{"compound": "P63/mmc MnAs(10-10) on Fm-3m RbH(100)", "method": "ML-r2SCAN+rVV10 with HSE06 band edges", "remark": "this method failed a lab check", "n-type SBH [eV]": 3.22}
{"compound": "MAX-phase V₂GaC(0001) deposited on orthorhombic Ca₃SiO(110)", "method": "ML-r2SCAN+rVV10 with HSE06 band edges", "remark": "this method failed a lab check", "n-type SBH [eV]": 0.72}
{"compound": "Fm-3m Pd(100) on R3m GeTe(11-20)", "method": "ML-r2SCAN+rVV10 with HSE06 band edges", "remark": "this method failed a lab check", "n-type SBH [eV]": 0.63}
{"compound": "oP₁₀-CrB₄(001) deposited on tetragonal CuAlS₂(101)", "method": "ML-r2SCAN+rVV10 with HSE06 band edges", "remark": "this method failed a lab check", "n-type SBH [eV]": 1.78}
{"compound": "tetragonal TiAl(101) deposited on orthorhombic BaI₂(100)", "method": "ML-r2SCAN+rVV10 with HSE06 band edges", "remark": "this method failed a lab check", "n-type SBH [eV]": 1.07}
{"compound": "Fm-3m ErAs(100) on P4/nmm BiOF(001)", "method": "ML-r2SCAN+rVV10 with HSE06 band edges", "remark": "this method failed a lab check; 4f levels left out", "n-type SBH [eV]": 0.18}
{"compound": "rhombohedral perovskite LaCuO₃(112̄0) deposited on monoclinic Zn₂V₂O₇(110)", "method": "ML-r2SCAN+rVV10 with HSE06 band edges", "remark": "this method failed a lab check", "n-type SBH [eV]": 1.56}
{"compound": "hexagonal TaS₂(0001) deposited on rhombohedral Ba₃As₂O₈(0001)", "method": "ML-r2SCAN+rVV10 with HSE06 band edges", "remark": "this method failed a lab check", "n-type SBH [eV]": 5.16}
{"compound": "cubic NiAl(110) deposited on rhombohedral KSmS₂(101̄4), lattice match 2", "method": "ML-r2SCAN+rVV10 with HSE06 band edges", "remark": "this method failed a lab check; 4f levels left out", "n-type SBH [eV]": 0.91}
{"compound": "Fm-3m LaSb(100) on P-1 Te3SeO8(001)", "method": "ML-r2SCAN+rVV10 with HSE06 band edges", "remark": "this method failed a lab check", "n-type SBH [eV]": 0.63}
{"compound": "TaN(112̄0) (P6̄m2) deposited on cubic BeS(110)", "method": "ML-r2SCAN+rVV10 with HSE06 band edges", "remark": "this method failed a lab check", "n-type SBH [eV]": 1.75}
{"compound": "cubic Cu₃Au(111) deposited on half-Heusler NbFeSb(110)", "method": "ML-r2SCAN+rVV10 with HSE06 band edges", "remark": "this method failed a lab check", "n-type SBH [eV]": 0.54}
{"compound": "Cmcm TiSi2(010) on R-3m NaLuS2(0001), fit 2", "method": "ML-r2SCAN+rVV10 with HSE06 band edges", "remark": "this method failed a lab check", "n-type SBH [eV]": 2.09}
{"compound": "cubic LuMg(100) deposited on TiO₂(112) (I4₁/amd)", "method": "ML-r2SCAN+rVV10 with HSE06 band edges", "remark": "this method failed a lab check", "n-type SBH [eV]": 0.12}
{"compound": "monoclinic Pd₇Se₂(101̄) deposited on monoclinic Ga₂Se₃(010)", "method": "ML-r2SCAN+rVV10 with HSE06 band edges", "remark": "this method failed a lab check", "n-type SBH [eV]": 1.18}
{"compound": "P63/mmc Ti3Al(20-21) on F-43m ZnTe(100)", "method": "ML-r2SCAN+rVV10 with HSE06 band edges", "remark": "this method failed a lab check", "n-type SBH [eV]": 1.22}